Machine-learning estimates, not calculations

We ran ML-predicted r2SCAN+rVV10 on cuprite Cu2O(110)/orthorhombic Gd3NbO7(100) and found that its ideal work of separation (W_sep) is 2.15 J m⁻². When hexagonal PtSn(10-10)/rock-salt TbAs(100) is calculated with ML-predicted r2SCAN+rVV10, the ideal work of separation (W_sep) is 1.16 J m⁻². When hexagonal Tc(10-11)/bcc Nb(100) is calculated with ML-predicted r2SCAN+rVV10, the ideal work of separation (W_sep) is 4.89 J m⁻². When Fm-3m LaH2(111) on P3121 BiPO4(0001) is calculated with ML-predicted r2SCAN+rVV10 (remark: this method failed a lab check: work of separation), the ideal work of separation (W_sep) is 1.73 J m⁻². When bcc W(100)/tetragonal BaSe3(001) is calculated with ML-predicted r2SCAN+rVV10 (remark: this method failed a lab check: work of separation), the ideal work of separation (W_sep) is 3.05 J m⁻². When hexagonal YB2(10-11)/orthorhombic InOF(011) is calculated with ML-predicted r2SCAN+rVV10 (remark: this method failed a lab check: work of separation), the ideal work of separation (W_sep) is 2.6 J m⁻². When bcc Nb(110)/trigonal Ho2O2Se(0001) is calculated with ML-predicted r2SCAN+rVV10 (remark: this method failed a lab check: work of separation), the ideal work of separation (W_sep) is 2.07 J m⁻². When B2 TiRe(111)/C15 YPt2(110) is calculated with ML-predicted r2SCAN+rVV10, the ideal work of separation (W_sep) is 4.35 J m⁻². When Os(0001) on TiO2(001) (brookite structure) is calculated with ML-predicted r2SCAN+rVV10 (remark: this method failed a lab check: a work of adhesion's change between two substrates), the separation work is 1.48 J m⁻². We ran ML-predicted r2SCAN+rVV10 on orthorhombic Nb2B3(111)/tetragonal TiAl(001) and found that its ideal work of separation (W_sep) is 4.28 J m⁻². We ran ML-predicted r2SCAN+rVV10 on hexagonal Zr3Al3C5(0001)/rhombohedral RbHoS2(0001) (remark: this method failed a lab check: work of separation) and found that its ideal work of separation (W_sep) is 0.3 J m⁻². We ran ML-predicted r2SCAN+rVV10 on Ce(111) on ScPO4(100) (zircon structure) (remark: this method failed a lab check: a work of adhesion's change between two substrates) and found that its separation work is 1.23 J m⁻². When CsCl-type TlCl(100)/perovskite YScO3(100) is calculated with ML-predicted r2SCAN+rVV10, the ideal work of separation (W_sep) is 0.35 J m⁻². When a Rh(111)/Si-terminated CoSi(111) (FeSi structure) stack is calculated with ML-predicted r2SCAN+rVV10 (remark: this method has passed no lab check, and failed one on pairs that react), the separation work is 4.32 J m⁻². When I4/mcm Cr5B3(001) on F-43m AlAs(110) is calculated with ML-predicted r2SCAN+rVV10 (remark: this method failed a lab check: work of separation), the ideal work of separation (W_sep) is 3.2 J m⁻². We ran ML-predicted r2SCAN+rVV10 on Fd-3m PrMg2(110) on F-43m BAs(110) (remark: this method failed a lab check: work of separation) and found that its ideal work of separation (W_sep) is 2.51 J m⁻². We ran ML-predicted r2SCAN+rVV10 on an Al(111)/Zr-terminated SrZrO3(101) (orthorhombic perovskite structure) stack (remark: this method failed a lab check: a work of adhesion's change between two substrates) and found that its separation work is 1.23 J m⁻². When γ′-Cu3Al(021)/perovskite Ti3AlC(100) is calculated with ML-predicted r2SCAN+rVV10, the ideal work of separation (W_sep) is 3.03 J m⁻². We ran ML-predicted r2SCAN+rVV10 on AlB2-type YbSi2(10-11)/cubic NaBr(100) (remark: this method failed a lab check: work of separation) and found that its ideal work of separation (W_sep) is 0.35 J m⁻². We ran ML-predicted r2SCAN+rVV10 on orthorhombic Na3AgO2(001)/orthorhombic perovskite NaMgF3(010) and found that its ideal work of separation (W_sep) is 1.01 J m⁻². When hexagonal Ni3N(11-21)/D022 NbGa3(101) is calculated with ML-predicted r2SCAN+rVV10, the ideal work of separation (W_sep) is 3.56 J m⁻². We ran ML-predicted r2SCAN+rVV10 on hexagonal FeSn(0001)/cubic Co2MnSi(111) and found that its ideal work of separation (W_sep) is 4.23 J m⁻². When tetragonal Ti5Te4(110)/fcc Pb(110) is calculated with ML-predicted r2SCAN+rVV10, the ideal work of separation (W_sep) is 0.59 J m⁻². When hexagonal Zr5Si3(10-11)/rhombohedral KSmS2(10-14) is calculated with ML-predicted r2SCAN+rVV10 (remark: this method failed a lab check: work of separation), the ideal work of separation (W_sep) is 1.39 J m⁻². We ran ML-predicted r2SCAN+rVV10 on Fm-3m LaH2(110) on Fm-3m Au(100) and found that its ideal work of separation (W_sep) is 1.92 J m⁻². When P-6m2 MoC(11-20) on Pmc21 AlInN2(010) [wurtzite (10-10)] is calculated with ML-predicted r2SCAN+rVV10 (remark: this method failed a lab check: work of separation), the ideal work of separation (W_sep) is 2.21 J m⁻². When C15 ZrW2(110)/B2 VTc(110) is calculated with ML-predicted r2SCAN+rVV10, the ideal work of separation (W_sep) is 5.28 J m⁻². We ran ML-predicted r2SCAN+rVV10 on orthorhombic Ir2Si(100)/C15 YRh2(110) and found that its ideal work of separation (W_sep) is 4.44 J m⁻². When CsCl-type SmRh(100)/cubic Cu3Au(100) is calculated with ML-predicted r2SCAN+rVV10, the ideal work of separation (W_sep) is 3.63 J m⁻². We ran ML-predicted r2SCAN+rVV10 on tetragonal Cr5B3(101)/tetragonal ZrAl3(001) and found that its ideal work of separation (W_sep) is 4.35 J m⁻². When rhombohedral KDyS2(10-11)/orthorhombic YCuS2(101) is calculated with ML-predicted r2SCAN+rVV10, the ideal work of separation (W_sep) is 0.76 J m⁻². When I41md TaAs(001) on I4/mmm Hf3Te2(001) is calculated with ML-predicted r2SCAN+rVV10, the ideal work of separation (W_sep) is 1.45 J m⁻².